Surrogate-model predictions

When IrO2 (110) on a TiRu (110) substrate is calculated with ML-predicted r2SCAN+rVV10, the work of interfacial separation is 5.07 J m-2.
When Nb3S4 (11-20) on a PdGe (101) substrate is calculated with ML-predicted r2SCAN+rVV10, the work of interfacial separation is 1.4 J m-2.